crystal; symmetry; case; method; E_f [eV]
lithium magnesium chloride Li₂MgCl₄; Pnma, No. 62; neutral V_Li, at the Li-rich extreme; ML-r²SCAN; 5.66
indium vanadium germanide In₄V₇Ge₆; Im3̄m, No. 229; neutral v_V, at the V-rich extreme; ML-r²SCAN; 1.43
SiCr₂Te₄; C2/m, No. 12; neutral V_Cr, at the Cr-rich extreme; ML-r²SCAN; 1.26
Sr-Au-In compound Sr₆Au₃In; P2₁/m, No. 11; neutral V_In, at the In-rich extreme; ML-r²SCAN; 1.11
Li₄CaLaSbTe₂Se; P3m1, No. 156; neutral V_Se, at the Se-rich extreme; ML-r²SCAN+rVV10; 5.04
Be₂CON₂; R3̄m, No. 166; neutral V_O, at the O-rich extreme; ML-r²SCAN; 6.74
Ti₈CN₂; C2/m, No. 12; neutral V_N, at the N-rich extreme; ML-r²SCAN; 4.65
Zr2InC; P63/mmc; neutral In vacancy, In-rich; ML-r²SCAN; 2.82
Ag₂MgGeSe₂S₂; C2, No. 5; neutral V_S, at the S-rich extreme; ML-r²SCAN+rVV10; 2.16
In4W6N9; P-62m; neutral N vacancy, N-rich; ML-r²SCAN; 1.62
La₄C₃N; Pm3̄m, No. 221; neutral V_La, at the La-rich extreme; ML-r²SCAN; 2.54
Y2ScAu3; P4/mmm; neutral Au vacancy, Au-rich; ML-r²SCAN; 1.88